Calculated results with some random noise added

- gallium nitride, B(Ga)–Nᵢ complex: approximate hybrid DFT (HSE06) (2+/+) double donor level above the valence band 0.93 eV
- beta-gallium oxide, Al(Ga)–S(O) complex: approximate hybrid DFT (HSE06) (remark: Al_Ga–S_O(+6) can rearrange into a lower defect; Al_Ga–S_O(+6) may not be converged; the host may rearrange around Al_Ga–S_O(+4); the host may rearrange around Al_Ga–S_O(+6)) (6+/4+) transition level above the valence band 0.7 eV
- baddeleyite-type hafnium oxide, Sr(Hf)–Ta(Hf) complex: approximate hybrid DFT (HSE06) (remark: the host may rearrange around Sr_Hf–Ta_Hf(+1)) (+/0) donor level above the valence band 1.14 eV
- monoclinic ZrO2 in P21/c, Ti on Zr's site next to a vacancy of Zr: approximate hybrid DFT (HSE06) (remark: some electrons of Ti_Zr–v_Zr(-5) may be the host's own; Ti_Zr–v_Zr(-5) may not be converged; Ti_Zr–v_Zr can rearrange into a lower defect) (4−/5−) transition level above the valence band 5.12 eV